an ML model of a dielectric-dependent hybrid + spin-orbit coupling predicts that NaSbO3/K0.5Na0.5Nb0.5Sb0.5O3 on BaSn0.25Ti0.75O3(001) (remark: this method failed a lab check) has a hole barrier from the first layer into the second of -0.19 eV. ML-r2SCAN+rVV10 predicts that the (101̄2) face of hexagonal Mg₅Se₃S₂ in P6₃/mmc has an ionization potential of 5.27 eV. ML-r2SCAN+rVV10 gives single-layer α-In₂Se₃ (octahedral In down)/Hf (101̄0) a unrelaxed work of separation of 6.14 J/m². ML-r2SCAN+rVV10 with HSE06 band edges predicts that an orthorhombic Ru₅Si₃ (010)/tetragonal Si₃Ge (112) [diamond structure (110)] stack, coincidence cell 3 (remark: this method failed a lab check) has an electron barrier of 0.44 eV. ML-RPBE gives the (130) surface of IrCr2C2 in Cmcm an adsorption energy of N by RPBE of -0.46 eV. ML-HSE06 with spin-orbit coupling where it matters gives monoclinic RaC₂O₄·H₂O in C2/m an electron effective mass of 2.8 m_e. ML-r2SCAN+rVV10 with HSE06 band edges predicts that an As_{S} center in triclinic Hg₇BeSe₂S₆ in P1̄ (in the growth that favours it most) (remark: further charges may be stable) has a formation energy with Fermi level in mid gap of 0.78 eV. ML-DFT-r2SCAN gives Ca-doped Ir at 700 K a free energy of segregation to grain boundaries of -1.48 eV. ML-DFT-r2SCAN gives a-SiO₂/a-HfO₂ (oxide layer: 50% La + 50% Lu, 10.9×10¹⁴ cations/cm²) (remark: a learned potential made the glass; this method failed a lab check; the HfO2 is largely crystalline) a threshold shift of -0.449 V. ML-r2SCAN+rVV10 predicts that Te-Al-Pb-O glass (cation ratio Te:Al:Pb = 49:35:16) (remark: a learned potential made the glass) has a density of 5.34 g/cm³. ML-DFT-r2SCAN predicts that the Ti₃Ir/ZnO (0001) interface has an interface energy of -4.45 J/m². ML-r2SCAN+rVV10 predicts that Ta-Nb-Si-O glass (cation ratio Ta:Nb:Si = 43:35:22) (remark: a learned potential made the glass) has a density of 5.13 g/cm³.